Fm-3m Ag(110) on P-1 CZrO4(110) [baddeleyite (110)] was studied in ML-r²SCAN+rVV10 with HSE06 band edges (remark: this method failed a lab check), where its n-SBH equals 1.4 eV.
Fd-3m YRh2(110) on I-43d Bi4Si3O12(100), fit 3 was studied in ML-r²SCAN+rVV10 with HSE06 band edges (remark: this method failed a lab check), where its n-SBH equals 1.9 eV.
Within ML-r²SCAN+rVV10 with HSE06 band edges, Co2MnSn(111) (Fm-3m) deposited on Bi2GeO5(110) (Cmc21) (remark: this method failed a lab check) is found to have an n-SBH of 0.7 eV.
Within ML-r²SCAN+rVV10 with HSE06 band edges, LuMg(111) (Pm-3m) deposited on InSe(0001) (P63/mmc) (remark: this method failed a lab check) is found to have an n-SBH of 0.8 eV.
Within ML-r²SCAN+rVV10 with HSE06 band edges, Li(110) (Im-3m) deposited on PbTiO3(100) (Pm-3m) (remark: this method failed a lab check) is found to have an n-SBH of 0.0 eV.
Within ML-r²SCAN+rVV10 with HSE06 band edges, Pt2Si(100) (I4/mmm) deposited on SrTiO3(110) (Pm-3m) (remark: this method failed a lab check) is found to have an n-SBH of 0.3 eV.
Ti2O(01-11) (P-3m1) deposited on CaPtO3(001) (Cmcm) was studied in ML-r²SCAN+rVV10 with HSE06 band edges (remark: this method failed a lab check), where its n-SBH equals 1.6 eV.
Pnma PdSi(011) on Pbam PbZrO3(001) was studied in ML-r²SCAN+rVV10 with HSE06 band edges (remark: this method failed a lab check), where its n-SBH equals 0.5 eV.